Output of a DFT surrogate (not first-principles results)

compound	method	remark	volumetric mass density [g cm⁻³]
amorphous W38Li24Si20P18 oxide	ML-r²SCAN+rVV10	a learned potential made the glass	4.1
CoNbTa amorphous alloy (atomic ratio Co:Nb:Ta = 86:11:3)	ML-r²SCAN	a learned potential made the glass	9.3
a-AlTe (atomic ratio Al:Te = 42:58)	ML-r²SCAN+rVV10	a learned potential made the glass	4.6
amorphous Si41B39Ca20 oxynitride with 35% N	ML-r²SCAN+rVV10	a learned potential made the glass	2.5
amorphous W45La55	ML-r²SCAN	a learned potential made the glass	9.6
amorphous Fe30Co53Zr17	ML-r²SCAN	a learned potential made the glass	8.0
amorphous Si65Zr35 oxynitride with 52% N	ML-r²SCAN+rVV10	a learned potential made the glass	3.8
a-FeSiB (atomic ratio Fe:Si:B = 53:24:23)	ML-r²SCAN	a learned potential made the glass	6.3
a-Si–Ge–O (23.3 at.% Si, 10 at.% Ge and 66.7 at.% O)	ML-r²SCAN+rVV10	a learned potential made the glass	2.7
a-Hf–Sc–La–O (18.5 at.% Hf, 14.2 at.% Sc, 3.6 at.% La and 63.7 at.% O)	ML-r²SCAN+rVV10	a learned potential made the glass	7.2
amorphous Hf78Al22 oxynitride with 80% N	ML-r²SCAN+rVV10	a learned potential made the glass	9.1
a-Ti–Ta–Ca–O (25 at.% Ti, 5.1 at.% Ta, 3.7 at.% Ca and 66.3 at.% O)	ML-r²SCAN+rVV10	a learned potential made the glass	4.6
a-Hf–Y–Al–O (19.2 at.% Hf, 10.5 at.% Y, 6.5 at.% Al and 63.8 at.% O)	ML-r²SCAN+rVV10	a learned potential made the glass	7.3
a-Al–Si–Zr–O (21.4 at.% Al, 9.6 at.% Si, 5.9 at.% Zr and 63.1 at.% O)	ML-r²SCAN+rVV10	a learned potential made the glass	3.3
a-Zr–Al–Si–O–N (26.7 at.% Zr, 6 at.% Al, 4.9 at.% Si, 43.1 at.% O and 19.4 at.% N)	ML-r²SCAN+rVV10	a learned potential made the glass	4.9
FeYCo amorphous alloy (atomic ratio Fe:Y:Co = 73:15:12)	ML-r²SCAN	a learned potential made the glass	6.9